Sr<sub>4</sub>MgZr<sub>6</sub>Zn<sub>7</sub>Ga<sub>5</sub> (Pmmm, no. 47) was studied in ML-r2SCAN meta-GGA, where its Ranganathan–Ostoja-Starzewski anisotropy index equals 0.84. Within ML-r2SCAN meta-GGA, LiNiS<sub>4</sub> (P2/m, no. 10) is found to have a Ranganathan–Ostoja-Starzewski anisotropy index of 2.45. Within ML-r2SCAN+U, IrAgF<sub>5</sub> (P-1, no. 2) is found to have a Ranganathan–Ostoja-Starzewski anisotropy index of 3.7. Ca<sub>5</sub>Ru<sub>19</sub>P<sub>12</sub> (P-62m, no. 189) was studied in ML-r2SCAN meta-GGA, where its Ranganathan–Ostoja-Starzewski anisotropy index equals 0.139. Ta<sub>5</sub>V<sub>2</sub>Pd<sub>6</sub> (R-3m, no. 166) was studied in ML-r2SCAN meta-GGA, where its Ranganathan–Ostoja-Starzewski anisotropy index equals 0.44. PBr<sub>5</sub> (phosphorus pentabromide) (C2/m, no. 12) was studied in ML-r2SCAN+rVV10, where its Ranganathan–Ostoja-Starzewski anisotropy index equals 2.82. La<sub>2</sub>Ti<sub>6</sub>Co<sub>3</sub>Te<sub>15</sub> (Pmma, no. 51) was studied in ML-r2SCAN+rVV10, where its Ranganathan–Ostoja-Starzewski anisotropy index equals 0.156. Within ML-r2SCAN meta-GGA, Y<sub>4</sub>O<sub>2</sub>S (Cmcm, no. 63) is found to have a Ranganathan–Ostoja-Starzewski anisotropy index of 0.284. Within ML-r2SCAN meta-GGA, TiGa<sub>4</sub>Al<sub>3</sub> (P4/mmm, no. 123) is found to have a Ranganathan–Ostoja-Starzewski anisotropy index of 0.59. Li<sub>2</sub>CaMg<sub>2</sub>F<sub>8</sub> (R-3m, no. 166) was studied in ML-r2SCAN meta-GGA, where its Ranganathan–Ostoja-Starzewski anisotropy index equals 0.40. Within ML-r2SCAN meta-GGA, SnWB<sub>4</sub> (Immm, no. 71) is found to have a Ranganathan–Ostoja-Starzewski anisotropy index of 1.16. NbCoAs (Pnma, no. 62) was studied in ML-r2SCAN meta-GGA, where its Ranganathan–Ostoja-Starzewski anisotropy index equals 0.189. CuNiGeO4 (P4122) was studied in ML-r2SCAN+U, where its Ranganathan–Ostoja-Starzewski anisotropy index equals 0.40. Within ML-r2SCAN meta-GGA, Zr2Sc13Al3AgPd (Cmm2) is found to have a Ranganathan–Ostoja-Starzewski anisotropy index of 0.35. Sc<sub>2</sub>YRh<sub>3</sub> (P4/mmm, no. 123) was studied in ML-r2SCAN meta-GGA, where its Ranganathan–Ostoja-Starzewski anisotropy index equals 0.081. Sc<sub>5</sub>Pd<sub>2</sub>Bi (P4<sub>2</sub>/mbc, no. 135) was studied in ML-r2SCAN meta-GGA, where its Ranganathan–Ostoja-Starzewski anisotropy index equals 0.68. Sc3Zr3NiTe2 (P-62m) was studied in ML-r2SCAN meta-GGA, where its Ranganathan–Ostoja-Starzewski anisotropy index equals 0.142. LaInMo<sub>2</sub>O<sub>8</sub> (P-3m1, no. 164) was studied in ML-r2SCAN+U, where its Ranganathan–Ostoja-Starzewski anisotropy index equals 3.0. ordered CaZn<sub>0.25</sub>Mg<sub>0.75</sub> (Pmm2, no. 25) was studied in ML-r2SCAN meta-GGA, where its Ranganathan–Ostoja-Starzewski anisotropy index equals 2.9. Co<sub>2</sub>ZnC (R3m, no. 160) was studied in ML-r2SCAN meta-GGA, where its Ranganathan–Ostoja-Starzewski anisotropy index equals 0.34. BaCoZnP (P4/nmm) was studied in ML-r2SCAN+rVV10, where its Ranganathan–Ostoja-Starzewski anisotropy index equals 3.9. Pd8Pt2In (P-3m1) was studied in ML-r2SCAN meta-GGA, where its Ranganathan–Ostoja-Starzewski anisotropy index equals 0.99. Ti<sub>4</sub>AuGa<sub>5</sub> (P4/m, no. 83) was studied in ML-r2SCAN meta-GGA, where its Ranganathan–Ostoja-Starzewski anisotropy index equals 0.48. Within ML-r2SCAN meta-GGA, La<sub>2</sub>NiPtAl<sub>3</sub>Ge<sub>2</sub> (Amm2, no. 38) is found to have a Ranganathan–Ostoja-Starzewski anisotropy index of 0.61. Ca<sub>2</sub>FeRuGe<sub>2</sub> (Ibam, no. 72) was studied in ML-r2SCAN meta-GGA, where its Ranganathan–Ostoja-Starzewski anisotropy index equals 0.46. Within ML-r2SCAN+rVV10, SrGdCl<sub>5</sub> (C2/c, no. 15) is found to have a Ranganathan–Ostoja-Starzewski anisotropy index of 1.34. Within ML-r2SCAN meta-GGA, Zr3PdAl4 (P4/mmm) is found to have a Ranganathan–Ostoja-Starzewski anisotropy index of 1.15. Within ML-r2SCAN+U, Ba<sub>3</sub>TiMo<sub>2</sub>O<sub>9</sub> (C2, no. 5) is found to have a Ranganathan–Ostoja-Starzewski anisotropy index of 0.065. Ti<sub>3</sub>Al (trititanium aluminide) (Pm-3m, no. 221) was studied in ML-r2SCAN meta-GGA, where its Ranganathan–Ostoja-Starzewski anisotropy index equals 0.85. Y<sub>4</sub>CSn (C2/c, no. 15) was studied in ML-r2SCAN+rVV10, where its Ranganathan–Ostoja-Starzewski anisotropy index equals 0.85. Within ML-r2SCAN meta-GGA, VW (P2<sub>1</sub>/m, no. 11) is found to have a Ranganathan–Ostoja-Starzewski anisotropy index of 0.54. LaPd<sub>2</sub>Ag (Pmmn, no. 59) was studied in ML-r2SCAN meta-GGA, where its Ranganathan–Ostoja-Starzewski anisotropy index equals 0.65.